Surrogate-model predictions

According to surrogate HSE06, one Si atom in place of a host Ce atom paired with Sc substituting for Ce at nearest-neighbour distance in ceria (CeO2) (remark: shallow levels aren't counted) has a thermodynamic 0/-1 level above the valence band of 0.99 eV.

At the ML-HSE06 level, Co in place of one Ge atom beside Bi substituting for Ge in alpha-Ge (remark: shallow levels aren't counted) shows a +1/0 ionization level above the VBM of 0.12 eV.

According to surrogate HSE06, the C_B-Sn_B pair in zinc-blende BAs (remark: shallow levels aren't counted) has a transition level above valence band (+1/0) of 1.1 eV.

At the ML-estimated HSE06 level, the S_O-V_In complex in bixbyite In2O3 (remark: shallow levels aren't counted) shows a +3/+2 level, VBM-referenced of 1.68 eV.